Estimates from a network trained on simulations for known or invented materials:

A (120) slab of BaSr7Al4V4O24 (space group P-4, No. 81) was studied in ML-r2SCAN, where its surface energy equals 1.17 J/m².
AgZn6Ga (space group Amm2) was studied in ML-PBEsol, where its bulk modulus equals 89 GPa.
The point defect Pr_Cd in Cd5SeS4 (space group R3m, No. 160) (in the growth environment that most promotes this defect) was studied in ML-r2SCAN+rVV10 with HSE06 band edges (remark: further charges may be stable), where its formation energy with Fermi level in mid gap equals 0.65 eV.
The point defect H_i in BeTe (beryllium telluride) (space group F-43m, No. 216) was studied in an ML model of the study of a defect (r2SCAN+rVV10, against HSE06's band edges) (remark: further charges may be stable), where its defect's formation energy in mid-gap, under the growth that favours it equals 1.96 eV.
ZnSb(100) deposited on LaTaO4(001), fit 2 was studied in ML-r2SCAN+rVV10 with HSE06 band edges, where its valence offset (film less substrate) equals 3.41 eV.
The (11-20) surface of TlMnZrTaO6 (space group R3m) was studied in ML-r2SCAN, where its surface energy equals 1.05 J/m².
Within ML-r2SCAN+rVV10, AgGe2Bi3 (space group R3m, No. 160) is found to have an estimated band gap of 0.00 eV.
A (01-13) slab of Li5Ce3Rh3Pb2S10 (space group P-3m1, No. 164) was studied in ML-r2SCAN, where its surface energy equals 0.63 J/m².
Within ML-HSE06, AmSiBi8O17 (space group P1) is found to have an estimated band gap of 1.93 eV.
A (011) slab of Zr3BiN (space group Cmcm, No. 63) was studied in ML-r2SCAN, where its surface energy equals 1.30 J/m².
A (1-34) slab of LiCo2TeO6 (space group P1, No. 1) (from the bulk band edges) was studied in ML-r2SCAN+U, where its ionization potential equals 6.68 eV.
Within ML-r2SCAN+rVV10 with HSE06 band edges, RbF(100) deposited on ZnO(11-20) is found to have a valence offset (film less substrate) of -2.96 eV.
Li2Mg3O6 (space group P-1, No. 2) was studied in ML-r2SCAN+U, where its mean electron effective mass equals 1.57 electron masses.
Within ML-r2SCAN, a (100) slab of PdAu4Sn (space group F-43m, No. 216) is found to have a work function of 4.77 eV.
A (001) slab of Cd3HgTe4 (space group I-42m, No. 121) (from the bulk band edges) was studied in ML-r2SCAN+rVV10, where its ionization potential equals 5.21 eV.
A (11-21) slab of BaPd2Zn3 (space group P6/mmm, No. 191) was studied in an ML model of the study of adsorption in HSE06 (starting from r2SCAN's structures), where its adsorption energy of OH by HSE06 equals -1.04 eV.
Within ML-r2SCAN+rVV10, Na3ErI6 (space group C2, No. 5) is found to have a mean electron effective mass of 1.67 electron masses.
Ta(100)/PrMg(100) was studied in ML-r2SCAN+rVV10 (remark: this method failed a lab check), where its work of separation equals 2.41 J/m².
Within ML-HSE06, the point defect C_Sb in AgGeSbO5 (space group C2/c, No. 15) (remark: further charges may be stable) is found to have a transition level above valence band (0/-1) of 0.84 eV.
Within ML-r2SCAN, Ir7YN2 (space group I4/mmm, No. 139) is found to have an estimated band gap of 0.00 eV.
a-Ge46Si18Se36 was studied in ML-r2SCAN (remark: a learned potential made the glass), where its static dielectric constant equals 15.9.
Within ML-r2SCAN with hybrid band edges, amorphous Ge0.9Ca0.1O1.9 on Si (remark: a learned potential made the glass; this method failed a lab check) is found to have an electron barrier of 0.53 eV.
The Bi_Mg + Mg_Bi antisite pair in BiMg2BP2O10 (space group P2_1/m, No. 11) (charge: 0) was studied in ML-r2SCAN+U, where its energy to exchange two nearby atoms equals 1.78 eV.
The point defect La_Sr in Sr2VN3 (space group C2/c, No. 15) (in the growth environment that most promotes this defect) was studied in ML-r2SCAN with HSE06 band edges (remark: further charges may be stable), where its formation energy with Fermi level in mid gap equals -0.91 eV.